Estimates, from a fitted model

Columns: ML-estimated elastic constant C11 [GPa]; ML-estimated highest optical phonon frequency [cm⁻¹]
GaAg3 intermetallic 113, 168
samarium pyrogermanate 224, 862
RbLiSeO4 47.4, 945
yttrium iron tin carbide (YFe2Sn2C) 179, 511
Al8EuCo4 intermetallic 216, 423
lithium iridium oxide (Li4IrO4) 129, 747
calcium niobium nickel oxide (Ca3Nb2NiO9) (#221) 257, 838
V2.61Ta0.39Ge (Pm-3n) 282, 293
lithium thallium chloride (LiTlCl2) 35.8, 215
Li2O2Sr 157, 513
Mo5O14Zr 168, 942
FePF6 34.4, 838
potassium iridium boride (K0.99Ir0.01B5.67) 335, 1217
Cl6Cs2ISb (#225) 16.4, 316
Bi2Br5F21 28.6, 630
Ta0.3Mo0.7 intermetallic 406, 272
Al0.93B1.9Ga0.1 495, 936
Co3Pb intermetallic 190, 224
Nb0.4Mn2.6 intermetallic 172, 315
MnAlPt2 intermetallic 228, 271
chromium hydride (Cr3H) 377, 803
As2Ge3Sr9 59, 184
chromium cobalt fluoride (Cr3Co5F19) 134, 616
aluminum monoselenide 102, 445